Within ML-r2SCAN+rVV10 with HSE06 band edges, Ir(100) (Fm-3m) on top of CsCuO(110) (Cmcm) (remark: this method failed a lab check) is found to have a hole barrier of 0.60 eV. Fm-3m YSb(100) on P-4m2 GdGaSb2(001) [zincblende (100)] was studied in ML-r2SCAN+rVV10 with HSE06 band edges (remark: this method failed a lab check; 4f levels left out), where its hole barrier equals 0.12 eV. Within ML-r2SCAN+rVV10 with HSE06 band edges, Ni<sub>3</sub>P(100) (I-4) on top of Sb<sub>2</sub>Se<sub>3</sub>(100) (Pnma) (remark: this method failed a lab check) is found to have a hole barrier of 0.81 eV. Fm-3m LaSb(100) on Pm-3m CsHgF3(100) was studied in ML-r2SCAN+rVV10 with HSE06 band edges (remark: this method failed a lab check), where its hole barrier equals 2.44 eV.